Surrogate-model predictions

- β-gallium sesquioxide (#12), arsenic–lithium complex (As_O–Li_i): estimated DFT-HSE06 binding energy (isolated defects minus complex) for EF = Ev + Eg/2 -0.05 eV
- 3C-SiC (F-43m), Be on C's site next to Ni on C's site: estimated DFT-HSE06 binding energy (isolated defects minus complex) for (Be_C-Ni_C)^1+ formed from Be_C^0 + Ni_C^1+ 2.34 eV
- cubic diamond (carbon), boron–silicon complex (B_C–Si_C): ML-DFT-HSE06 binding energy (isolated defects minus complex) for neutral pair from neutral constituents 0.29 eV
- baddeleyite-type hafnium(IV) oxide, lutetium–nitrogen complex (Lu_Hf–N_i): ML-predicted DFT-HSE06 binding energy (isolated defects minus complex) for Fermi level at the host's own trapped hole's level 0.6 eV